Compound & Symmetry & Theory & Formation energy [eV/atom] \\
\hline
Sr$_3$Zr$_2$Sc$_4$Mn$_3$As$_8$P$_4$ & Cmcm & ML-r2SCAN & -1.22 \\
CuPt$_2$AuO$_6$ (copper platinum gold oxide) & Cmmm & ML-r2SCAN+U & -0.61 \\